Surrogate-model predictions

Within ML-predicted HSE06, the Te_Si-Na_i complex in 4H-SiC is found to have a binding energy associated with Te_Si(+1) + Na_i(+1) → Te_Si–Na_i(+2) of -0.22 eV.
Within ML-HSE06, Ca on the Hf sublattice as a nearest neighbour of the Ni interstitial in monoclinic HfO2 is found to have a pair binding energy at total charge 0 of 1.49 eV.